These calculated values have been blurred a little, so none is exact

4H-SiC, substitutional F on the C sublattice by approximate HSE06 → ε(0/-1) − E_V 2.93 eV
HfZrO4 (Pc), interstitial H as a nearest neighbour of one C atom in place of a host O atom, an ordered alloy by approximate HSE06 → location of ε(+1/-1) above the valence band edge 3.43 eV